Q: What does an ML model of a learned potential give for Ga21As4Te66Se9 glass (at.%)?
A: The density is 5.33 g/cm³.

Task: estimate the ML-r2SCAN meta-GGA result for the (201) Nb3SrN2 surface (#63).
Answer: work function 3.11 eV

Task: estimate the ML-r2SCAN meta-GGA result for a single Zn ↔ Ru site swap in Zn5Ru4Mg4 (#87) (charge: 0).
Answer: energy to exchange two nearby atoms 0.34 eV

Q: What does ML-r²SCAN+rVV10 give for Ga26C55N12H7 glass (at.%, 2.029 g/cc) (remark: a learned potential made the glass)?
A: The formation energy is 0.19 eV/atom.